## Cs₂O₄TaTl [Imm2, orthorhombic]
ML-r2SCAN results
remark: without LO-TO splitting
highest zone-center phonon frequency: 848 cm⁻¹

## LiBiPd2O4 [P4/nmm]
ML-r2SCAN results
remark: without LO-TO splitting
highest zone-center phonon frequency: 624 cm⁻¹

## Na2Pb3S4 [R-3m]
ML-r2SCAN results
remark: without LO-TO splitting
highest zone-center phonon frequency: 237 cm⁻¹

## K5H10C17N8F [P4/ncc]
ML-r2SCAN+rVV10 results
remark: without LO-TO splitting
highest zone-center phonon frequency: 3309 cm⁻¹